The following values are all machine-learning estimates of the named functional's results, rather than calculations or measurements. Some random noise has been added.

ML-r2SCAN puts the work of separation (relaxed separated slabs minus the joined interface, per unit area, with the impurity on its preferred side) for AlPO4(10-12) (berlinite structure) coated with Pb(111), with B at an areal density of 9.6 nm^-2 at the boundary (remark: not checked against measurements) at 0.3 J/m2.
Question: For a film of Pd(111) on delafossite-type PdCoO2(01-12) with S at a coverage of 0.62 ML at the interface (remark: this method has passed no lab check, and failed one on pairs that react), what is the work of adhesion (energy per area to part the interface into relaxed surfaces, leaving the impurity where the energy is lower) in ML-r2SCAN+rVV10? Answer: 1.1 J/m².
Applied to a layer of Ru(0001) on a substrate of B-ended aluminium diboride-type VB2(0001) with C at 5.6 atoms per nm² sandwiched between them (remark: not checked against measurements), ML-r2SCAN gives the relaxed film-substrate work of separation as 2.9 J/m².
Turning to TiAl(101) on CaZrO3(001) (orthorhombic perovskite structure) with 3.3 atoms/nm² of F where the two meet (remark: not checked against measurements), the ML-r2SCAN work of adhesion (energy per area to part the interface into relaxed surfaces, leaving the impurity where the energy is lower) amounts to 1.31 J/m2.
For NiAl(110) bonded to N-ended TaN(11-21) (ε-TaN structure) with a sheet density of 1.3e15 B atoms per cm² in between (remark: not checked against measurements), ML-r2SCAN gives the interfacial work of separation as 2.8 J/m2.
The ML-r2SCAN+rVV10 interfacial work of separation for Cd(0001) in contact with β-YF3-type YF3(010) across an interface containing C at 0.73 monolayer coverage (remark: this method failed a lab check: a work of adhesion's change between two substrates) is 0.35 J/m².
For the Au(111)/rock salt-type TiN(110) interface with Cr at a dose of 5.9e14 cm^-2 (remark: not checked against measurements), we find the ML-r2SCAN interfacial work of separation (both surfaces relaxed, impurity retained by the one that binds it more strongly) to be 2.88 J/m².
Modelling V-ended aluminium diboride-type VB2(0001) coated with Pt3Sn(111), with Al at a dose of 6.0e14 cm^-2 at the boundary (remark: this method has passed no lab check, and failed one on pairs that react) with ML-r2SCAN+rVV10, one finds that the relaxed separation work is 4.5 J/m2.
We consider the interface between Ni(001) and TiN(001) (rock salt structure) containing N at 3.7 atoms per nm² (remark: not checked against measurements), for which the ML-r2SCAN relaxed work of separation (impurity left on the energetically preferred surface) is about 1.4 J/m².
In the ML-r2SCAN description of an interface holding 11.6 atoms/nm² of S between Ir(001) and pseudobrookite-type Ta3N5(011) (remark: not checked against measurements), the work of adhesion (energy per area to part the interface into relaxed surfaces, leaving the impurity where the energy is lower) is 0.5 J/m².
For an overlayer of Sn(100) on matlockite-type LaOBr(001) with 8.7 atoms of Zr per square nanometre at the buried interface (remark: this method failed a lab check: a work of adhesion's change between two substrates), we find the ML-r2SCAN+rVV10 relaxed separation work (lower of the values for leaving the impurity on the film or on the substrate) to be about 0.7 J/m².
The relaxed separation energy per unit area that ML-r2SCAN+rVV10 assigns to the Os(0001)-on-ZnO(10-10) (wurtzite structure) interface carrying 3.0 atoms/nm² of C (remark: this method failed a lab check: a work of adhesion's change between two substrates) is 1.76 J/m².
If ML-r2SCAN+rVV10 is used for an interface holding H at 0.56 monolayer coverage between Fe(110) and Zr-ended aluminium diboride-type ZrB2(0001) (remark: this method has passed no lab check, and failed one on pairs that react), the resulting relaxed adhesion energy (work per area to split the interface, minimized over which surface keeps the impurity) is about 3.41 J/m2.
Applied to the Ag(111)/GeO2(101) (rutile structure) stack with 1.3e15 atoms/cm² of O between the layers (remark: this method failed a lab check: a work of adhesion's change between two substrates), ML-r2SCAN+rVV10 gives the work of separation after relaxation as about 0.7 J/m².
Q: What is the ML-r2SCAN+rVV10 relaxed film-substrate work of separation for the In(101)-on-NiSi2(110) (fluorite structure) interface carrying 1 ML of C (remark: this method has passed no lab check, and failed one on pairs that react)? A: 1.1 J/m2.
